Machine-learning estimates.

With ML-r2SCAN on a learned potential's paths, we obtain for migration of the calcium vacancy in Ga3Ca3AsSi2O14 (I4mm) (ion charge: 2, path: the easiest) a migration barrier of 1.62 eV.
Calculations on migration of the sulfur vacancy in ErCsS2 (P6_3/mmc) (ion charge: -2, path: the easiest) with ML-r2SCAN+rVV10 on a learned potential's paths yield a migration barrier of 1.32 eV.
Calculations on fluorine diffusing interstitially in SnF2 (Pnma) (ion charge: -1, path: the easiest) with ML-r2SCAN+rVV10 on a learned potential's paths yield a migration barrier of 0.14 eV.
With ML-HSE06 on a learned potential's paths, we obtain for migration of the selenium vacancy in Zr18Ce2K3Se26S2 (P1) (ion charge: -2, path: the easiest) a migration barrier of 1.52 eV.